| formula | space group | case | theory | remark | result |
|---|---|---|---|---|---|
| GdPb3 | Pm-3m, No. 221 | - | ML-DFT (r2SCAN) | - | rigidity modulus 16 GPa |
| Ag(001) on NaCl(110) (rock salt structure) | - | - | ML-r²SCAN+rVV10 | this method failed a lab check | interface separation energy 0.5 J/m2 |
| GaSO4F | P4/nmm, No. 129 | - | ML-GW (G₀W₀@r²SCAN) | - | predicted band gap E_g 8.1 eV |
| melt-quenched amorphous Si0.63Sc0.37O0.388N0.951 | - | - | ML-r²SCAN+rVV10 | a learned potential made the glass | density ρ 3.2 g/cc |
| single-layer BiOI/Os(0001) | - | - | ML-r²SCAN+rVV10 | - | unrelaxed work of separation W_sep 0.7 J/m2 |
| In0.75Ga0.25As0.8125Sb0.1875/In0.8125Al0.1875As heterostructure on In0.1875Al0.8125As0.1875Sb0.8125(001) | - | - | ML-HSE06 + spin-orbit coupling | this method failed a lab check | valence-band edge of In0.75Ga0.25As0.8125Sb0.1875 above that of In0.8125Al0.1875As 0.2 eV |
| TiN(001)/YF3(010) (β-YF3 type) | - | - | ML-r²SCAN+rVV10 | this method failed a lab check | interface separation energy 0.5 J/m2 |
| Y3Ge2 | P4/mbm, No. 127 | - | ML-DFT (r2SCAN) | - | average linear thermal expansion coefficient at 300 K 11 ppm/K |
| Rb2PbPu3O12 | P-4m2 | - | ML-DFT (r2SCAN) | - | m_h* 4 m₀ |
| GaP(100) with a PtGa2 overlayer | - | - | ML-DFT (r2SCAN) | - | interface energy E_int 1.0 J/m2 |
| orthorhombic PtGe(001) deposited on tetragonal GeO2(110) | - | - | ML-r²SCAN+rVV10 | this method failed a lab check | work of separation per unit area 1.1 J/m2 |
| MgHgZn2S4 | I-42m, No. 121 | Hg-site La | ML-hybrid DFT (HSE06) | further charges may be stable | (0/+1) thermodynamic transition level above the valence band edge 2.7 eV |
| SiGe(100) with an IrSn2 overlayer | - | - | ML-DFT (r2SCAN) | - | interface energy E_int 0.7 J/m2 |
| Bi(0001)/ZrO2(001) (tetragonal zirconia structure) | - | - | ML-r²SCAN+rVV10 with HSE06 band edges | - | n-SBH 1.3 eV |
| KNaHgSn(10-1) slab | P21/m, No. 11 | - | ML-r²SCAN+rVV10 | - | work function φ 2.4 eV |
| Ca3ScPd4 | P4/mmm | - | ML-DFT (r2SCAN) | - | incompressibility 69 GPa |
| BaMgO2 | Pnma, No. 62 | - | ML-DFT (r2SCAN) | without LO-TO splitting | maximum zone-center phonon frequency (no LO-TO splitting) 618 cm^-1 |
| BP(110) with an AuCu overlayer | - | - | ML-r²SCAN with HSE06 band edges | this method failed a lab check | n-SBH 1.3 eV |
| KAgN6O8 | C2 | - | ML-DFT (r2SCAN) | without LO-TO splitting | maximum zone-center phonon frequency (no LO-TO splitting) 1731 cm^-1 |
| SnGe3Se2S2 | P2/m, No. 10 | Se self-interstitial, at the allowed chemical potentials that minimize its formation energy | ML-r²SCAN with HSE06 band edges | further charges may be stable | formation energy (E_F = E_g/2) 1.8 eV |
| CrAl2Ge(001) slab | I4/mmm, No. 139 | - | ML-DFT (LDA) | - | specific surface energy 1.3 J/m2 |
| Mn4GaMg | C2/m | - | ML-DFT (r2SCAN) | - | plasma frequency 3.1 eV |
| RbWO3(211) slab | Pm-3m, No. 221 | - | ML-DFT (PBEsol) | - | work function φ 3.0 eV |
| Mn2Ni9Ge | P4/mmm, No. 123 | - | ML-DFT (r2SCAN) | - | E_form -0.2 eV atom⁻¹ |